Machine-learning estimates, not calculations

ML-predicted HSE06 predicts that the As-on-Hf substitution and one Mg atom in place of a host Hf atom on neighbouring sites in m-HfO2 (remark: shallow levels aren't counted) has a (-3/-5) level measured from the valence band maximum of 5.28 eV.
ML-estimated HSE06 gives Li in place of one Al atom paired with a N atom at an interstitial site in wurtzite AlN (space group P63mc) (remark: shallow levels aren't counted) a +3/+2 thermodynamic level (from VBM) of 0.12 eV.